Surrogate-model predictions for possibly hypothetical materials

[ML-r2SCAN+rVV10 with HSE06 band edges] YInO3(10-10) on a MgSiAs2(100) substrate: VBM of YInO3 relative to MgSiAs2 = -2.61 eV
[ML-r2SCAN+rVV10 with HSE06 band edges] CuAlSe2(110) on a SrS(100) substrate: VBM of CuAlSe2 relative to SrS = 0.93 eV
[ML-r2SCAN+rVV10 with HSE06 band edges] As2Se3(010) on a ZnP2(001) substrate: VBM of As2Se3 relative to ZnP2 = -0.41 eV
[ML-r2SCAN+rVV10 with HSE06 band edges] Li2S(110) on a LiF(100) substrate: VBM of Li2S relative to LiF = 4.58 eV
[ML-r2SCAN+rVV10 with HSE06 band edges] Fm-3m Rb2SnCl6(110) on I-42d CuInSe2(110): VBM of Rb2SnCl6 relative to CuInSe2 = -3.03 eV
[ML-r2SCAN+rVV10 with HSE06 band edges] Fm-3m CaF2(111) on C2221 Y3TaO7(110): VBM of CaF2 relative to Y3TaO7 = -2.86 eV
[ML-r2SCAN+rVV10 with HSE06 band edges] BaZnO2(01-12) on a RuSe2(100) substrate: VBM of BaZnO2 relative to RuSe2 = -1.01 eV
[ML-r2SCAN+rVV10 with HSE06 band edges] LiBr(100) on a BaGeF6(01-12) substrate, lattice match 2: VBM of LiBr relative to BaGeF6 = 3.85 eV
[ML-r2SCAN+rVV10 with HSE06 band edges] Bi2In4S9(001) on a SrCN2(01-12) substrate: VBM of Bi2In4S9 relative to SrCN2 = 0.19 eV
[ML-r2SCAN+rVV10 with HSE06 band edges] NaHoS2(0001) on a Li2O(111) substrate (remark: 4f levels left out): VBM of NaHoS2 relative to Li2O = 0.56 eV
[ML-r2SCAN+rVV10 with HSE06 band edges] CaMoO4(001) on a Ca3VN3(100) substrate: VBM of CaMoO4 relative to Ca3VN3 = -4.09 eV
[ML-r2SCAN+rVV10 with HSE06 band edges] Cs2GeF6(111) on a PdF4(110) substrate: VBM of Cs2GeF6 relative to PdF4 = 0.17 eV
[ML-r2SCAN+rVV10 with HSE06 band edges] trigonal SiO2(10-10) on a BaO2(001) substrate, lattice match 2: VBM of SiO2 relative to BaO2 = -2.24 eV
[ML-r2SCAN+rVV10 with HSE06 band edges] NaCl(110) on a Ga4GeO8(20-1) substrate: VBM of NaCl relative to Ga4GeO8 = 1.34 eV
[ML-r2SCAN+rVV10 with HSE06 band edges] Cm ScAl3N4(010) [wurtzite (11-20)] on Ibam SiS2(100): VBM of ScAl3N4 relative to SiS2 = 1.08 eV
[ML-r2SCAN+rVV10 with HSE06 band edges] Pm-3m CsHgF3(100) on I41/a SrAu2O4(110): VBM of CsHgF3 relative to SrAu2O4 = -0.69 eV
[ML-r2SCAN+rVV10 with HSE06 band edges] orthorhombic SrZrO3(010) on a Cu2HgSiTe4(103) substrate: VBM of SrZrO3 relative to Cu2HgSiTe4 = -2.48 eV
[ML-r2SCAN+rVV10 with HSE06 band edges] Sr2B2O5(001) on a Ba3P2O8(0001) substrate: VBM of Sr2B2O5 relative to Ba3P2O8 = 0.24 eV
[ML-r2SCAN+rVV10 with HSE06 band edges] Fm-3m KBr(100) on Pm-3m KZnF3(110): VBM of KBr relative to KZnF3 = 1.91 eV
[ML-r2SCAN+rVV10 with HSE06 band edges] Fm-3m MgO(100) on C2/c HfW2O8(001): VBM of MgO relative to HfW2O8 = 1.56 eV
[ML-r2SCAN+rVV10 with HSE06 band edges] Ba2OTe(001) on an AlInN2(010) [wurtzite (10-10)] substrate, lattice match 2: VBM of Ba2OTe relative to AlInN2 = 0.28 eV
[ML-r2SCAN+rVV10 with HSE06 band edges] K2PtCl6(100) on a Sr2Ta2O7(010) substrate, lattice match 2: VBM of K2PtCl6 relative to Sr2Ta2O7 = 0.16 eV
[ML-r2SCAN+rVV10 with HSE06 band edges] I-43d Bi4Ge3O12(100) on Pnma Nd2S3(101), fit 2 (remark: 4f levels left out): VBM of Bi4Ge3O12 relative to Nd2S3 = -1.85 eV
[ML-r2SCAN+rVV10 with HSE06 band edges] I4/mmm Ba4Sb2O(001) on R-3m CuCrO2(1-102): VBM of Ba4Sb2O relative to CuCrO2 = 1.64 eV